Estimates, from a fitted model

Columns: ML-estimated hardness [gigapascals]; ML-estimated total thermal conductivity [W/(m K)]; ML-estimated bulk modulus [GPa]
Fe5C3 (space group #194) = 12.0, 15.9, 215
Zr2Ti4GeW2C7 = 15.4, 14.2, 224
GaPdTe = 2.93, 10.4, 61
Zr1.73Ni2Ga1.27 = 9.5, 11.8, 146
SnSiPd = 5.6, 24.7, 111
Ta0.9Au0.1Se2 = 3.06, 2.97, 52
Pb0.75Sn0.25Cl2 = 0.435, 0.497, 31.2
ScB4 = 31.9, 56, 197
Fe2O = 5.5, 10.8, 129
AlRu3La = 5.4, 10.2, 142
Pt1.82Cr0.18FeGe = 4.39, 5.7, 204
Ga0.4In0.6N = 10.1, 31.4, 151
V2.29Cr0.3Ti0.2091Sn0.2009O5 (space group #15) = 11.8, 3.17, 178
CuPrSrTe3 = 1.77, 1.02, 39.4
Pt2.499S0.012Fe0.5Ni0.962B0.027 = 3.09, 28.9, 240
ReB6 = 34.9, 49.8, 277